Machine-learning estimates, not calculations

When P63/mmc TiSe(10-10) grown on I4/mcm KInTe2(110) is calculated with ML-r2SCAN+rVV10 (remark: this method failed a lab check: work of separation), the ideal work of separation (W_sep) is 0.7 J m-2.
When P-6m2 NbN(10-10) grown on Fd-3m LaRu2(111) is calculated with ML-r2SCAN+rVV10, the ideal work of separation (W_sep) is 2.6 J m-2.
When Fm-3m TbAs(100) grown on Pmmn Cu3Al(021) is calculated with ML-r2SCAN+rVV10, the ideal work of separation (W_sep) is 1.8 J m-2.
When R-3m AgScO2(0001) grown on Fm-3m SnF3(111) is calculated with ML-r2SCAN+rVV10, the ideal work of separation (W_sep) is 1.2 J m-2.
When P4/mcc TaTe4(110) grown on I-43d Th3Sb4(110) is calculated with ML-r2SCAN+rVV10 (remark: this method failed a lab check: work of separation), the ideal work of separation (W_sep) is 0.9 J m-2.
When I4/mmm In(001) grown on F-43m ZnTe(110) is calculated with ML-r2SCAN+rVV10 (remark: this method failed a lab check: work of separation), the ideal work of separation (W_sep) is 0.5 J m-2.
We ran ML-r2SCAN+rVV10 on P63/mmc Ti(0001) grown on P4/mmm NbRu(110) and found that its ideal work of separation (W_sep) is 4.9 J m-2.
We ran ML-r2SCAN+rVV10 on P6/mmm YSi2(11-20) grown on I4/mmm NbGa3(101) and found that its ideal work of separation (W_sep) is 2.3 J m-2.